1. orthorhombic La2MgGa (Cmcm, No. 63): ML-r²SCAN bulk elastic modulus 40 GPa
2. Bi0.5La0.5InO3/Ag0.5Na0.5TaO3 heterojunction (substrate: BaTiO3(001)): an ML model of a dielectric-dependent hybrid + spin-orbit coupling (remark: this method failed a lab check) conduction-band offset (Na0.5Ag0.5TaO3 minus La0.5Bi0.5InO3) -0.8 eV